Output of a DFT surrogate for real and hypothetical materials

According to ML-r2SCAN meta-GGA, the (103) surface of LuAuSb2 (space group P4/nmm) has a surface formation energy of 0.62 J/m2.

According to ML-r2SCAN meta-GGA, a (001) slab of orthorhombic TaSi (space group Pnma) has a work function of 4.24 eV.

At the ML-r2SCAN meta-GGA level, orthorhombic NaBaSbS4 (space group Ama2) (remark: without LO-TO splitting) shows a highest phonon wavenumber at q = 0 (without LO–TO splitting) of 397 1/cm.

At the ML-r2SCAN meta-GGA level, a (2-1-12) slab of trigonal Os6OC (space group P-31c) shows a surface formation energy of 2.57 J/m2.